Crystal  Symmetry  Method  Remark  Result
Si0.09375Ge0.90625–Si0.96875Ge0.03125 heterointerface (substrate: Si0.40625Ge0.59375(001))  -  ML-HSE06+SOC  this method failed a lab check  valence band offset of Si0.09375Ge0.90625 with respect to Si0.96875Ge0.03125 0.63 eV
Ta(110) deposited on matlockite-structured LaOBr(001)  -  ML-r2SCAN+rVV10  this method failed a lab check  work of separation 0.52 J/m²
LaScO3–Ba0.5Sr0.5TiO3 heterointerface (substrate: LSAT(001))  -  an ML model of a dielectric-dependent hybrid+SOC  this method failed a lab check  conduction band offset of Ba0.5Sr0.5TiO3 with respect to LaScO3 -2.73 eV
Sr2ScO3  I4mm, no. 107  ML-r2SCAN meta-GGA  -  formation energy -3.06 eV per atom